Predictions of a model fitted to DFT for possibly hypothetical materials (not simulated directly):

We ran ML-HSE06 + SOC on the junction between InAs and In₀.₇₅Al₀.₁₈₇₅Ga₀.₀₆₂₅As (substrate: GaSb(001)) (remark: this method failed a lab check) and found that its conduction band lineup (In₀.₇₅Al₀.₁₈₇₅Ga₀.₀₆₂₅As measured from InAs) is 0.2 eV.
We ran ML-HSE06 + SOC on In0.125Ga0.875As0.1875Sb0.8125/Al0.125Ga0.875As0.375Sb0.625 on GaSb(001) (remark: this method failed a lab check) and found that its conduction band lineup (Al₀.₁₂₅Ga₀.₈₇₅As₀.₃₇₅Sb₀.₆₂₅ measured from In₀.₁₂₅Ga₀.₈₇₅As₀.₁₈₇₅Sb₀.₈₁₂₅) is 0.0 eV.
When the junction between CdSe₀.₁₈₇₅Te₀.₈₁₂₅ and InSb (substrate: CdTe(001)) is calculated with ML-HSE06 + SOC (remark: this method failed a lab check), the conduction band lineup (InSb measured from CdSe₀.₁₈₇₅Te₀.₈₁₂₅) is -0.3 eV.
We ran ML-HSE06 + SOC on the junction between MgS₀.₄₃₇₅Te₀.₅₆₂₅ and In₀.₅Al₀.₅As₀.₆₈₇₅Sb₀.₃₁₂₅ (substrate: Hg₀.₆₈₇₅Zn₀.₃₁₂₅Se(001)) (remark: this method failed a lab check) and found that its conduction band lineup (In₀.₅Al₀.₅As₀.₆₈₇₅Sb₀.₃₁₂₅ measured from MgS₀.₄₃₇₅Te₀.₅₆₂₅) is -0.7 eV.
We ran ML-HSE06 + SOC on AlAs0.375Sb0.625/AlAs0.5625Sb0.4375 on InP(001) (remark: this method failed a lab check) and found that its conduction band lineup (AlAs₀.₅₆₂₅Sb₀.₄₃₇₅ measured from AlAs₀.₃₇₅Sb₀.₆₂₅) is -0.1 eV.
We ran ML-HSE06 + SOC on CdS0.6875Se0.3125/Zn0.4375Mg0.5625S0.3125Te0.6875 on Al0.1875In0.8125Sb(001) (remark: this method failed a lab check) and found that its conduction band lineup (Zn₀.₄₃₇₅Mg₀.₅₆₂₅S₀.₃₁₂₅Te₀.₆₈₇₅ measured from CdS₀.₆₈₇₅Se₀.₃₁₂₅) is 1.0 eV.
We ran ML-HSE06 + SOC on the junction between Al₀.₃₇₅Ga₀.₆₂₅Sb and Cd₀.₈₁₂₅Mg₀.₁₈₇₅Se (substrate: GaAs(001)) (remark: this method failed a lab check) and found that its conduction band lineup (Cd₀.₈₁₂₅Mg₀.₁₈₇₅Se measured from Al₀.₃₇₅Ga₀.₆₂₅Sb) is -0.6 eV.
We ran ML-HSE06 + SOC on the junction between In₀.₃₁₂₅Ga₀.₆₈₇₅As₀.₂₅Sb₀.₇₅ and In₀.₀₆₂₅Al₀.₆₂₅Ga₀.₃₁₂₅Sb (substrate: InAs₀.₅₆₂₅Sb₀.₄₃₇₅(110)) (remark: this method failed a lab check) and found that its conduction band lineup (In₀.₀₆₂₅Al₀.₆₂₅Ga₀.₃₁₂₅Sb measured from In₀.₃₁₂₅Ga₀.₆₈₇₅As₀.₂₅Sb₀.₇₅) is 1.0 eV.
We ran ML-HSE06 + SOC on the junction between Hg₀.₄₃₇₅Cd₀.₅₆₂₅S and AlSb (substrate: InAs₀.₀₆₂₅P₀.₉₃₇₅(001)) (remark: this method failed a lab check) and found that its conduction band lineup (AlSb measured from Hg₀.₄₃₇₅Cd₀.₅₆₂₅S) is 1.2 eV.
When the junction between GaAs and Hg₀.₃₁₂₅Zn₀.₆₂₅Mg₀.₀₆₂₅S (substrate: GaAs(001)) is calculated with ML-HSE06 + SOC (remark: this method failed a lab check), the conduction band lineup (Hg₀.₃₁₂₅Zn₀.₆₂₅Mg₀.₀₆₂₅S measured from GaAs) is -0.4 eV.
When the junction between Hg₀.₁₈₇₅Zn₀.₈₁₂₅S₀.₂₅Se₀.₇₅ and GaAs₀.₈₇₅P₀.₁₂₅ (substrate: GaAs(001)) is calculated with ML-HSE06 + SOC (remark: this method failed a lab check), the conduction band lineup (GaAs₀.₈₇₅P₀.₁₂₅ measured from Hg₀.₁₈₇₅Zn₀.₈₁₂₅S₀.₂₅Se₀.₇₅) is 0.3 eV.
When In0.3125Al0.6875As/InAs0.4375P0.5625 on InP(110) is calculated with ML-HSE06 + SOC (remark: this method failed a lab check), the conduction band lineup (InAs₀.₄₃₇₅P₀.₅₆₂₅ measured from In₀.₃₁₂₅Al₀.₆₈₇₅As) is -0.6 eV.
We ran ML-HSE06 + SOC on CdS0.0625Se0.625Te0.3125/AlSb on GaSb(110) (remark: this method failed a lab check) and found that its conduction band lineup (AlSb measured from CdS₀.₀₆₂₅Se₀.₆₂₅Te₀.₃₁₂₅) is 1.1 eV.
We ran ML-HSE06 + SOC on the junction between In₀.₂₅Al₀.₂₅Ga₀.₅P and ZnS₀.₈₇₅Te₀.₁₂₅ (substrate: GaAs(001)) (remark: this method failed a lab check) and found that its conduction band lineup (ZnS₀.₈₇₅Te₀.₁₂₅ measured from In₀.₂₅Al₀.₂₅Ga₀.₅P) is -0.1 eV.
We ran ML-HSE06 + SOC on In0.0625Al0.0625Ga0.875Sb/InAs on CdS0.75Te0.25(110) (remark: this method failed a lab check) and found that its conduction band lineup (InAs measured from In₀.₀₆₂₅Al₀.₀₆₂₅Ga₀.₈₇₅Sb) is -1.0 eV.
We ran ML-HSE06 + SOC on In0.625Al0.1875Ga0.1875As/In0.4375Al0.5625As0.625P0.375 on InP(001) (remark: this method failed a lab check) and found that its conduction band lineup (In₀.₄₃₇₅Al₀.₅₆₂₅As₀.₆₂₅P₀.₃₇₅ measured from In₀.₆₂₅Al₀.₁₈₇₅Ga₀.₁₈₇₅As) is 0.6 eV.
When Ge/In0.125Al0.625Ga0.25Sb on Cd0.125Mg0.875Se(110) is calculated with ML-HSE06 + SOC (remark: this method failed a lab check), the conduction band lineup (In₀.₁₂₅Al₀.₆₂₅Ga₀.₂₅Sb measured from Ge) is 0.8 eV.
When the junction between GaAs₀.₉₃₇₅Sb₀.₀₆₂₅ and Si₀.₈₄₃₇₅Ge₀.₁₅₆₂₅ (substrate: Si₀.₅₉Ge₀.₄₁(001)) is calculated with ML-HSE06 + SOC (remark: this method failed a lab check), the conduction band lineup (Si₀.₈₄₃₇₅Ge₀.₁₅₆₂₅ measured from GaAs₀.₉₃₇₅Sb₀.₀₆₂₅) is -0.4 eV.
We ran ML-HSE06 + SOC on the junction between Si₀.₅Ge₀.₃₇₅Sn₀.₁₂₅ and Si₀.₄₆₈₇₅Ge₀.₄₀₆₂₅Sn₀.₁₂₅ (substrate: Si₀.₄₃₇₅Ge₀.₅₆₂₅(001)) (remark: this method failed a lab check) and found that its conduction band lineup (Si₀.₄₆₈₇₅Ge₀.₄₀₆₂₅Sn₀.₁₂₅ measured from Si₀.₅Ge₀.₃₇₅Sn₀.₁₂₅) is 0.0 eV.
When the junction between In₀.₆₂₅Ga₀.₃₇₅As and In₀.₈₇₅Ga₀.₁₂₅P (substrate: InP(001)) is calculated with ML-HSE06 + SOC (remark: this method failed a lab check), the conduction band lineup (In₀.₈₇₅Ga₀.₁₂₅P measured from In₀.₆₂₅Ga₀.₃₇₅As) is 0.4 eV.
When the junction between In₀.₅Ga₀.₅P and Al₀.₉₃₇₅Ga₀.₀₆₂₅As₀.₃₁₂₅P₀.₆₈₇₅ (substrate: GaAs(001)) is calculated with ML-HSE06 + SOC (remark: this method failed a lab check), the conduction band lineup (Al₀.₉₃₇₅Ga₀.₀₆₂₅As₀.₃₁₂₅P₀.₆₈₇₅ measured from In₀.₅Ga₀.₅P) is -0.3 eV.
We ran ML-HSE06 + SOC on the junction between AlAs₀.₄₃₇₅P₀.₅₆₂₅ and AlAs₀.₁₂₅Sb₀.₈₇₅ (substrate: GaSb(001)) (remark: this method failed a lab check) and found that its conduction band lineup (AlAs₀.₁₂₅Sb₀.₈₇₅ measured from AlAs₀.₄₃₇₅P₀.₅₆₂₅) is 0.8 eV.
When the junction between Hg₀.₃₁₂₅Mg₀.₆₈₇₅S and In₀.₄₃₇₅Al₀.₃₁₂₅Ga₀.₂₅P (substrate: GaAs(001)) is calculated with ML-HSE06 + SOC (remark: this method failed a lab check), the conduction band lineup (In₀.₄₃₇₅Al₀.₃₁₂₅Ga₀.₂₅P measured from Hg₀.₃₁₂₅Mg₀.₆₈₇₅S) is 0.6 eV.
When MgS/Hg0.6875Zn0.3125Se on InP(001) is calculated with ML-HSE06 + SOC (remark: this method failed a lab check), the conduction band lineup (Hg₀.₆₈₇₅Zn₀.₃₁₂₅Se measured from MgS) is -1.6 eV.
We ran ML-HSE06 + SOC on In0.0625Al0.0625Ga0.875Sb/In0.1875Al0.0625Ga0.75Sb on AlSb(001) (remark: this method failed a lab check) and found that its conduction band lineup (In₀.₁₈₇₅Al₀.₀₆₂₅Ga₀.₇₅Sb measured from In₀.₀₆₂₅Al₀.₀₆₂₅Ga₀.₈₇₅Sb) is 0.0 eV.
When the junction between In₀.₅Al₀.₅As₀.₃₇₅Sb₀.₆₂₅ and InP₀.₆₂₅Sb₀.₃₇₅ (substrate: InP(001)) is calculated with ML-HSE06 + SOC (remark: this method failed a lab check), the conduction band lineup (InP₀.₆₂₅Sb₀.₃₇₅ measured from In₀.₅Al₀.₅As₀.₃₇₅Sb₀.₆₂₅) is -0.5 eV.
When the junction between Ge and Si₀.₉₃₇₅Ge₀.₀₆₂₅ (substrate: Si₀.₇₅Ge₀.₂₅(110)) is calculated with ML-HSE06 + SOC (remark: this method failed a lab check), the conduction band lineup (Si₀.₉₃₇₅Ge₀.₀₆₂₅ measured from Ge) is -0.3 eV.
When the junction between GaAs₀.₃₇₅Sb₀.₆₂₅ and InAs₀.₆₈₇₅P₀.₃₁₂₅ (substrate: In₀.₃₇₅Al₀.₆₂₅As(001)) is calculated with ML-HSE06 + SOC (remark: this method failed a lab check), the conduction band lineup (InAs₀.₆₈₇₅P₀.₃₁₂₅ measured from GaAs₀.₃₇₅Sb₀.₆₂₅) is -0.6 eV.
We ran ML-HSE06 + SOC on the junction between Ge and In₀.₅Al₀.₅P (substrate: GaAs(110)) (remark: this method failed a lab check) and found that its conduction band lineup (In₀.₅Al₀.₅P measured from Ge) is 0.1 eV.
We ran ML-HSE06 + SOC on the junction between In₀.₅Ga₀.₅As₀.₈₁₂₅P₀.₁₈₇₅ and Al₀.₃₁₂₅Ga₀.₆₈₇₅P₀.₁₂₅Sb₀.₈₇₅ (substrate: In₀.₇₅Al₀.₂₅As(001)) (remark: this method failed a lab check) and found that its conduction band lineup (Al₀.₃₁₂₅Ga₀.₆₈₇₅P₀.₁₂₅Sb₀.₈₇₅ measured from In₀.₅Ga₀.₅As₀.₈₁₂₅P₀.₁₈₇₅) is 0.9 eV.
When the junction between In₀.₃₇₅Ga₀.₆₂₅As and Ge (substrate: GaAs(001)) is calculated with ML-HSE06 + SOC (remark: this method failed a lab check), the conduction band lineup (Ge measured from In₀.₃₇₅Ga₀.₆₂₅As) is 0.3 eV.
When the junction between In₀.₃₁₂₅Ga₀.₆₈₇₅P and In₀.₆₈₇₅Ga₀.₃₁₂₅P (substrate: GaAs₀.₃₇₅P₀.₆₂₅(001)) is calculated with ML-HSE06 + SOC (remark: this method failed a lab check), the conduction band lineup (In₀.₆₈₇₅Ga₀.₃₁₂₅P measured from In₀.₃₁₂₅Ga₀.₆₈₇₅P) is -0.3 eV.